Estimated by a model fitted to DFT

surrogate r2SCAN+rVV10 predicts that rhombohedral MgB$_9$N(01$\bar{1}$5) grown on cubic carbon(100) has a work of separation (WoS) of 4.66 J/m^2.
surrogate r2SCAN+rVV10 predicts that monoclinic Pt$_5$Se$_4$(001) grown on tetragonal hafnium dihydride (112) has a work of separation (WoS) of 2.16 J/m^2.
surrogate r2SCAN+rVV10 gives cubic lanthanum bismuthide (100) grown on cubic Co$_2$FeSi(111) a work of separation (WoS) of 2.3 J/m^2.
surrogate r2SCAN+rVV10 predicts that cubic Nb$_3$Au(100) grown on hexagonal AuSn(0001) has a work of separation (WoS) of 3.36 J/m^2.
surrogate r2SCAN+rVV10 gives cubic copper(111) grown on cubic YPt$_2$(100) a work of separation (WoS) of 2.93 J/m^2.
surrogate r2SCAN+rVV10 predicts that hexagonal nickel antimonide (10$\bar{1}$0) grown on cubic praseodymium hexaboride (111) has a work of separation (WoS) of 0.92 J/m^2.
surrogate r2SCAN+rVV10 predicts that a lead(001)/Sn-ended strontium stannate (010) (orthorhombic perovskite structure) stack (remark: this method failed a lab check: a work of adhesion's change between two substrates) has an interfacial cleavage energy of 0.91 J/m^2.
surrogate r2SCAN+rVV10 gives cubic HfRu(111) grown on tetragonal indium(101) a work of separation (WoS) of 3.42 J/m^2.
surrogate r2SCAN+rVV10 gives cubic niobium(110) grown on cubic carbon(111) (remark: this method failed a lab check: work of separation) a work of separation (WoS) of 5.86 J/m^2.
surrogate r2SCAN+rVV10 predicts that P4/mmm CuAu(001) on P-3m1 MgI2(0001) (remark: this method failed a lab check: work of separation) has a work of separation (WoS) of 0.41 J/m^2.
surrogate r2SCAN+rVV10 gives tetragonal iridium oxide (110) grown on rhombohedral bismuth telluride (0001) (remark: this method failed a lab check: work of separation) a work of separation (WoS) of 0.83 J/m^2.
surrogate r2SCAN+rVV10 predicts that a CuZn(110)/B-ended molybdenum diboride (0001) (rhombohedral molybdenum diboride structure) stack (remark: this method has passed no lab check, and failed one on pairs that react) has an interfacial cleavage energy of 2.86 J/m^2.
surrogate r2SCAN+rVV10 predicts that hexagonal beryllium(0001) grown on cubic tetrairon nitride (100) has a work of separation (WoS) of 4.25 J/m^2.
surrogate r2SCAN+rVV10 gives Pm-3m Po(100) on Pm-3m YPt3(100) a work of separation (WoS) of 2.31 J/m^2.
surrogate r2SCAN+rVV10 gives cubic cobalt(100) grown on rhombohedral trinickel diselenide (11$\bar{2}$0) a work of separation (WoS) of 3.24 J/m^2.
surrogate r2SCAN+rVV10 gives a nickel monoaluminide (110)/TiSi-ended pentatitanium trisilicide (0001) (Mn5Si3 structure) stack (remark: this method has passed no lab check, and failed one on pairs that react) an interfacial cleavage energy of 2.8 J/m^2.